Task: estimate the ML-r²SCAN+rVV10 result for C12H12As2O2Mo2 in Pnma, #62.
Answer: estimated energy band gap 1.88 eV

Task: estimate the ML-r²SCAN result for KAg9Te2F22 in Cmmm, #65.
Answer: estimated energy band gap 0.00 eV

Q: What does ML-r²SCAN give for RuGe4 in R-3m, #166?
A: The estimated energy band gap is 0.00 eV.

Q: What does ML-r²SCAN give for Zn5P4 in C2/m, #12?
A: The estimated energy band gap is 0.26 eV.